Machine-learning estimates, not calculations

P-43m Cu3TaSe4(100) on F-43m InP(100) was studied in surrogate r2SCAN+rVV10, where its work of separation equals 1.02 J/m2. ZrGe$_{2}$ (010) (Cmcm) deposited on Zr (10$\bar{1}$1) (P6$_{3}$/mmc) was studied in surrogate r2SCAN+rVV10, where its work of separation equals 3.9 J/m2. NbRh$_{3}$ (110) (Pm$\bar{3}$m) deposited on Mo$_{2}$N (100) (I4$_{1}$/amd) was studied in surrogate r2SCAN+rVV10, where its work of separation equals 3.97 J/m2. NiAl (110) (Pm$\bar{3}$m) deposited on Zr$_{5}$Si$_{3}$ (10$\bar{1}$1) (P6$_{3}$/mcm) was studied in surrogate r2SCAN+rVV10, where its work of separation equals 2.92 J/m2. R-3m KErS2(10-14) on F-43m AlAs(110) was studied in surrogate r2SCAN+rVV10, where its work of separation equals 0.69 J/m2. Within surrogate r2SCAN+rVV10, TaGe$_{2}$ (0001) (P6$_{2}$22) deposited on ThP (100) (Fm$\bar{3}$m) is found to have a work of separation of 2.16 J/m2. PdHg (111) (P4/mmm) deposited on InSe (0001) (P6$_{3}$/mmc) was studied in surrogate r2SCAN+rVV10 (remark: this method failed a lab check: work of separation), where its work of separation equals 0.75 J/m2. Pd$_{4}$S (100) (P$\bar{4}$2$_{1}$c) deposited on NiTe$_{2}$ (0001) (P$\bar{3}$m1) was studied in surrogate r2SCAN+rVV10, where its work of separation equals 1.95 J/m2. Within surrogate r2SCAN+rVV10, Ta$_{3}$Al$_{2}$C (100) (P4$_{1}$32) deposited on NaI (100) (Fm$\bar{3}$m) (remark: this method failed a lab check: work of separation) is found to have a work of separation of 0.67 J/m2. Within surrogate r2SCAN+rVV10, BN (110) (F$\bar{4}$3m) deposited on PbTe (110) (Fm$\bar{3}$m) is found to have a work of separation of 0.45 J/m2. Within surrogate r2SCAN+rVV10, CdSe (100) (F$\bar{4}$3m) deposited on Sr$_{3}$As$_{4}$ (110) (Fdd2) is found to have a work of separation of 0.82 J/m2. fluorite-type BaF$_{2}$ (110) with a Ru (0001) overlayer was studied in surrogate r2SCAN+rVV10 (remark: this method failed a lab check: a work of adhesion's change between two substrates), where its work of separation equals 0.5 J/m2.